Interstitial Al in YAlO3 [P21/m] (in the growth that favours it most) was studied in ML-r²SCAN with HSE06 band edges (remark: further charges may be stable), where its formation energy with Fermi level in mid gap equals 0.39 eV. A titanium dopant on a zirconium site in ferroelectric orthorhombic zirconium dioxide (growth conditions most conducive to defect formation) was studied in ML-r²SCAN with HSE06 band edges (remark: further charges may be stable), where its formation energy with Fermi level in mid gap equals 0.76 eV. A barium dopant on a magnesium site in orthorhombic Sr2MgBiSb [Cmc21, No. 36] (growth conditions most conducive to defect formation) was studied in ML-r²SCAN+rVV10 with HSE06 band edges (remark: further charges may be stable), where its formation energy with Fermi level in mid gap equals 1.31 eV. Within ML-r²SCAN+rVV10 with HSE06 band edges, As on Se's site in Rb4Sc2(P2Se6)3 [P-1] (in the growth that favours it most) (remark: further charges may be stable) is found to have a formation energy with Fermi level in mid gap of 1.15 eV. Interstitial cadmium in tetragonal LaPS4 [I41/acd, No. 142] (growth conditions most conducive to defect formation) was studied in ML-r²SCAN+rVV10 with HSE06 band edges (remark: further charges may be stable), where its formation energy with Fermi level in mid gap equals 1.77 eV. A zinc antisite on the silicon site in monoclinic Sr8Zn2SiO13 [Cm, No. 8] (growth conditions most conducive to defect formation) was studied in ML-r²SCAN with HSE06 band edges (remark: further charges may be stable), where its formation energy with Fermi level in mid gap equals 0.24 eV. Se on O's site in HfGe2O6 [C2/c] (in the growth that favours it most) was studied in ML-r²SCAN with HSE06 band edges (remark: further charges may be stable), where its formation energy with Fermi level in mid gap equals 1.08 eV. Within ML-r²SCAN with HSE06 band edges, Mg vacancy in MgS [Fm-3m] (in the growth that favours it most) (remark: further charges may be stable) is found to have a formation energy with Fermi level in mid gap of 0.42 eV. Sn vacancy in Sc8Sn5B12O35 [R3] (in the growth that favours it most) was studied in ML-r²SCAN with HSE06 band edges (remark: further charges may be stable), where its formation energy with Fermi level in mid gap equals 1.34 eV. A magnesium dopant on a gallium site in hexagonal GaAlCO [P63mc, No. 186] (growth conditions most conducive to defect formation) was studied in ML-r²SCAN with HSE06 band edges (remark: further charges may be stable), where its formation energy with Fermi level in mid gap equals 1.94 eV. Interstitial Ge in V2Ge7S14O5 [P63/m] (in the growth that favours it most) was studied in ML-r²SCAN with HSE06 band edges (remark: further charges may be stable), where its formation energy with Fermi level in mid gap equals 1.45 eV. A gallium dopant on a silicon site in sanbornite (barium disilicate) (growth conditions most conducive to defect formation) was studied in ML-r²SCAN with HSE06 band edges (remark: further charges may be stable), where its formation energy with Fermi level in mid gap equals 0.81 eV. Within ML-r²SCAN with HSE06 band edges, interstitial hydrogen in cubic zinc sulphide (ZnS) [F-43m, No. 216] (growth conditions most conducive to defect formation) (remark: further charges may be stable) is found to have a formation energy with Fermi level in mid gap of 2.15 eV. Within ML-r²SCAN with HSE06 band edges, interstitial Ga in SiC [R3m] (in the growth that favours it most) (remark: further charges may be stable) is found to have a formation energy with Fermi level in mid gap of 7.36 eV. Interstitial Ba in Ba2YPaO6 [P-3] (in the growth that favours it most) was studied in ML-r²SCAN with HSE06 band edges (remark: further charges may be stable), where its formation energy with Fermi level in mid gap equals 2.48 eV. A lanthanum dopant on a strontium site in orthorhombic SrZn2O3 [Immm, No. 71] (growth conditions most conducive to defect formation) was studied in ML-r²SCAN with HSE06 band edges (remark: further charges may be stable), where its formation energy with Fermi level in mid gap equals -0.26 eV. Within ML-r²SCAN with HSE06 band edges, interstitial hydrogen in monoclinic bismuth selenite (Bi2(SeO3)3) [P21/c, No. 14] (growth conditions most conducive to defect formation) (remark: further charges may be stable) is found to have a formation energy with Fermi level in mid gap of 0.74 eV. Interstitial carbon in monoclinic yttrium pentaphosphate (YP5O14) [C2/c, No. 15] (growth conditions most conducive to defect formation) was studied in ML-r²SCAN with HSE06 band edges (remark: further charges may be stable), where its formation energy with Fermi level in mid gap equals 4.19 eV. La on Hg's site in HgGa4Sb4Te [R3m] (in the growth that favours it most) was studied in ML-r²SCAN+rVV10 with HSE06 band edges (remark: further charges may be stable), where its formation energy with Fermi level in mid gap equals 1.94 eV. Interstitial chlorine in tetragonal Ba3Ga2O6 [I4/mmm, No. 139] was studied in an ML model of the study of a defect (r²SCAN, against HSE06's band edges, with one trapped carrier's self-interaction removed) (remark: further charges may be stable), where its defect's formation energy in mid-gap, under the growth that favours it equals 3.43 eV. A gallium vacancy in orthorhombic InGa2P3 [Cmc21, No. 36] (growth conditions most conducive to defect formation) was studied in ML-r²SCAN with HSE06 band edges (remark: further charges may be stable), where its formation energy with Fermi level in mid gap equals 2.71 eV. Within ML-r²SCAN with HSE06 band edges, the nitrogen self-interstitial in rhombohedral ZnZrN2 [R-3m, No. 166] (growth conditions most conducive to defect formation) (remark: further charges may be stable) is found to have a formation energy with Fermi level in mid gap of 3.48 eV. Within ML-r²SCAN with HSE06 band edges, Si on Al's site in BeAl2SiO6 [P21/c] (in the growth that favours it most) (remark: further charges may be stable) is found to have a formation energy with Fermi level in mid gap of 0.97 eV. Within ML-r²SCAN+rVV10 with HSE06 band edges, a sulfur vacancy in triclinic Sb5Se5S2 [P1, No. 1] (growth conditions most conducive to defect formation) (remark: further charges may be stable) is found to have a formation energy with Fermi level in mid gap of 0.66 eV.